Rough figures, taken from calculations and perturbed at random.

Q: What is the approximate r2SCAN charge-state transition level (0/1+) referenced to the VBM for P on Si's site next to a vacancy of Si in alpha-quartz SiO2 (P3221) (remark: P_Si–v_Si(+1) may not be converged)? A: 1.37 eV.
The approximate r2SCAN band offset shift (Si0.75Ge0.25 − Si) for the Si0.75Ge0.25/Si(001) heterostructure with an interfacial Ge or Si atom replaced by C (areal density 0.42 × 10¹⁴ cm⁻²) (remark: the alloy is an ordered stand-in) is about 0.01 eV.
Method: approximate HSE06; property: E_bind (isolated defects minus complex) for neutral pair from neutral constituents; structure: the Cl–N complex (ClTe–NTe) in zinc blende ZnTe; value: about 3.0 eV.
As for the Si(100)–Nb5Si3 interface, with segregated Mo (remark: this method failed its lab check), the Schottky barrier Φ_n with approximate r2SCAN with HSE06 band edges comes out at 0.14 eV.
